Estimated by a model fitted to DFT

1. Pnma Co2Si(101) on P-3m1 MgI2(0001): ML-predicted r2SCAN+rVV10 (remark: this method failed a lab check: work of separation) work of interfacial separation 0.49 J m-2
2. cubic Fe4N (100) on cubic LaMg (100): ML-predicted r2SCAN+rVV10 work of interfacial separation 2.62 J m-2
3. F-43m NiMnSb(111) on Fm-3m ZrO2(110): ML-predicted r2SCAN+rVV10 (remark: this method failed a lab check: work of separation) work of interfacial separation 2.13 J m-2
4. hexagonal LiPd (10-10) on orthorhombic RuAs2 (010): ML-predicted r2SCAN+rVV10 (remark: this method failed a lab check: work of separation) work of interfacial separation 2.46 J m-2
5. Cu (111) on rhombohedral trifluoride-structured AlF3 (11−20): ML-predicted r2SCAN+rVV10 (remark: this method failed a lab check: a work of adhesion's change between two substrates) work of separation (WoS) 0.32 J m-2
6. cubic Ta (110) on cubic NiAl (111): ML-predicted r2SCAN+rVV10 work of interfacial separation 4.28 J m-2
7. Pm-3m PrHg(110) on P21/c ZnAs2(100): ML-predicted r2SCAN+rVV10 (remark: this method failed a lab check: work of separation) work of interfacial separation 1.36 J m-2
8. cubic Pd (111) on hexagonal Ti (10-10): ML-predicted r2SCAN+rVV10 work of interfacial separation 5.48 J m-2
9. Fm-3m Al(100) on Pbca ZnSb(100): ML-predicted r2SCAN+rVV10 (remark: this method failed a lab check: work of separation) work of interfacial separation 0.93 J m-2
10. Li (110) on calcite-structured CaCO3 (10−14): ML-predicted r2SCAN+rVV10 (remark: this method failed a lab check: a work of adhesion's change between two substrates) work of separation (WoS) 0.73 J m-2
11. Mg (0001) on FeB-structured TiSi (001): ML-predicted r2SCAN+rVV10 (remark: this method has passed no lab check, and failed one on pairs that react) work of separation (WoS) 1.65 J m-2
12. Cmcm ScGe2(021) on Fm-3m K2Se(110): ML-predicted r2SCAN+rVV10 (remark: this method failed a lab check: work of separation) work of interfacial separation 0.61 J m-2
13. monoclinic MoO2 (100) on rhombohedral Ba2PCl (0001): ML-predicted r2SCAN+rVV10 (remark: this method failed a lab check: work of separation) work of interfacial separation 0.91 J m-2
14. Cmcm Hf3AlN(001) on C2/m AlNbO4(001): ML-predicted r2SCAN+rVV10 (remark: this method failed a lab check: work of separation) work of interfacial separation 1.75 J m-2
15. hexagonal Ti (0001) on monoclinic ScNbO4 (010): ML-predicted r2SCAN+rVV10 (remark: this method failed a lab check: work of separation) work of interfacial separation 2.91 J m-2
16. cubic Ni3Si (111) on cubic LuPd (100): ML-predicted r2SCAN+rVV10 work of interfacial separation 3.83 J m-2